Properties predicted by machine learning for possibly hypothetical materials (not calculations).

[ML-r²SCAN] Fe2PtCu2AuZn2 in P-4m2: wavelength (dip in reflectance) = 452 nm
[ML-r²SCAN] tetragonal Li4SbTe in P4/mmm, tetragonal: wavelength (dip in reflectance) = 583 nm
[ML-r²SCAN] rhombohedral Gd2NBr in R-3m, rhombohedral: wavelength (dip in reflectance) = 433 nm
[ML-r²SCAN] monoclinic Sr2NiHf in P2_1/m, monoclinic: wavelength (dip in reflectance) = 467 nm
[ML-r²SCAN] orthorhombic Ca20Zn4Ga3Pd19 in Cmmm, orthorhombic: wavelength (dip in reflectance) = 426 nm
[ML-r²SCAN] tetragonal Ir3AsO4 in I-42m, tetragonal: wavelength (dip in reflectance) = 555 nm
[ML-r²SCAN] orthorhombic La22Sc5Pt15 in Immm, orthorhombic: wavelength (dip in reflectance) = 406 nm
[ML-r²SCAN] triclinic Sc7N8 in P-1, triclinic: wavelength (dip in reflectance) = 603 nm
[ML-r²SCAN] YNiGe2 in Cmcm: wavelength (dip in reflectance) = 512 nm
[ML-r²SCAN] hexagonal Ti3MnFe3W in P6_3/mmc, hexagonal: wavelength (dip in reflectance) = 439 nm
[ML-r²SCAN] orthorhombic YCuZn4 in Pmma, orthorhombic: wavelength (dip in reflectance) = 603 nm
[ML-r²SCAN+rVV10] monoclinic Ba2VTe5 in Cm, monoclinic: wavelength (dip in reflectance) = 502 nm